Machine-learning estimates (not calculations):

According to ML-r2SCAN+rVV10, ML GeS in contact with RhTe2 has a rigid work of separation of 0.35 J/m2. At the ML-DFT (r2SCAN) level, the RhSn2/GaP(110) interface shows an interfacial energy γ of 0.95 J/m2. At the ML-DFT (r2SCAN) level, Ni3PtBe4 in Im-3m, No. 229 shows a K0 of 209 GPa. According to ML-DFT (r2SCAN), amorphous Co62B13Ir11Zr14 (remark: a learned potential made the glass) has a per-atom formation energy of -0.10 eV atom⁻¹. According to ML-r2SCAN+rVV10, amorphous Hf68Fe32 oxide (remark: a learned potential made the glass) has a Young's modulus of elasticity of 133 GPa. According to ML-r2SCAN+rVV10, P63/mmc InSe(0001) on Pnma BaCu2Se2(001) (remark: this method failed a lab check) has a work of separation (WoS) of 0.41 J/m2. According to ML-DFT (r2SCAN), sodium tetrafluorobromate in R-3m, No. 166 has an estimated bandgap energy of 3.53 eV. At the ML-DFT (r2SCAN) level, Ba3Lu2O5S in P4/mmm shows an enthalpy of formation of -3.23 eV atom⁻¹. At the ML-hybrid DFT (HSE06) level, Sr2AsO3N (170) in Cmcm, No. 63 (from the bulk band edges) shows an ionization energy of 4.93 eV. At the ML-DFT (r2SCAN) level, Sr4GeTiB4O14 in P1, No. 1 shows a low-frequency dielectric constant of 9.9. At the ML-DFT (r2SCAN) level, a dilute Sb solute in bcc vanadium shows a solution energy relative to the elemental solute of -0.88 eV. At the ML-DFT (r2SCAN) level, Fe2RhPt (010) in Pmm2, No. 25 shows a H adsorption energy (r2SCAN) of -0.59 eV. At the ML-DFT (r2SCAN) level, KBiGeTe3 in P3m1, No. 156 shows an ε_elec from r2SCAN of 15.7. At the ML-DFT (r2SCAN) level, CaMgAuAl in C2/m, No. 12 shows an enthalpy of formation of -0.58 eV atom⁻¹. According to ML-r2SCAN+rVV10 with HSE06 band edges, a NbB(010)/K2PtS2(001) stack (remark: this method failed a lab check) has an n-type Schottky barrier of 0.27 eV. According to ML-hybrid DFT (HSE06), Mo2H3SeO6 (0001) in Cm, No. 8 (from the bulk band edges) has an ionization energy of 5.02 eV. According to ML-r2SCAN+rVV10, a-SiO2–SrO (74 mol% SiO2, 26 mol% SrO) (remark: a learned potential made the glass) has a Young's modulus of elasticity of 62 GPa. At the ML-r2SCAN+rVV10 level, barium titanium sulfide in P2_1/m, No. 11 shows a CBM effective mass of 1.12 m0. According to an ML model of the study of a defect (r2SCAN, against HSE06's band edges), the B interstitial in HgZnGe2P4 in I-4, No. 82 (remark: further charges may be stable) has a defect formation energy at mid-gap under the most favorable growth conditions of 3.59 eV. At the ML model of a learned potential level, a-As65Sb9Se26 (at.%) shows a specific mass of 4.67 g/cm³. According to ML-r2SCAN+rVV10, amorphous Ta50Mg43Ge7 oxide (remark: a learned potential made the glass) has a Young's modulus of elasticity of 107 GPa. According to ML-r2SCAN+rVV10, Sc6Sn2As7Ru6W2 in P-6 has an estimated bandgap energy of 0.00 eV. According to an ML model of a learned potential, a-Si0.58La0.39Al0.03O1.24N0.37 has a specific mass of 4.34 g/cm³. At the ML-DFT (r2SCAN) level, Zn4GaHg3IrSe10 in P6_3, No. 173 shows an estimated bandgap energy of 0.46 eV.